Compound  Symmetry  Method  Estimated band-gap energy [eV]
YSrCoO3  P21  ML-r2SCAN+U  1.52
PdSn3Cu2Yb2Na6  I41/a  ML-PBEsol  0.00